At the ML-r²SCAN level, a Pd2Si/AlSb(001) stack shows a specific interface energy γi of 0.48 J m-2.
At the ML-r²SCAN level, YPd3 on AlSb(001) shows a specific interface energy γi of 0.03 J m-2.
According to ML-r²SCAN, an YSb/Ge(111) stack has a specific interface energy γi of 0.38 J m-2.
At the ML-r²SCAN level, a TiB2/Si(111) stack shows a specific interface energy γi of 2.08 J m-2.
At the ML-r²SCAN level, NiAs2 on ZnO(0001) shows a specific interface energy γi of 1.42 J m-2.
At the ML-r²SCAN level, a Ti3SiC2/GaN(10-10) stack shows a specific interface energy γi of -0.84 J m-2.
According to ML-r²SCAN, a MgPd/Si(100) stack, with interfacial Te has a specific interface energy γi of 0.64 J m-2.
At the ML-r²SCAN level, ErGa2 on InAlP2(001) shows a specific interface energy γi of -0.13 J m-2.